Surrogate-model predictions

## HfO2 [P21/c], carbon hopping via vacancies, monoclinic, on O's site, paired with a vacancy of O, charge -2
ML-predicted r2SCAN results
kinetic barrier to long-range diffusion: 3.23 eV

## wurtzite GaN, Be_Ga substitution next to a H interstitial
ML-predicted HSE06 results
binding energy for all-neutral constituents: 4.43 eV

## zircon-type ZrSiO4, In on Zr's site next to La on Si's site
ML-predicted HSE06 results
binding energy in the neutral charge state: 1.16 eV

## crystalline InGaZnO4, with Ga and Zn ordered in rows, complex of Ga in place of one Zn atom and a Mn_i interstitial
surrogate HSE06 results
binding energy (positive if they attract) (between neutral defects): 0.15 eV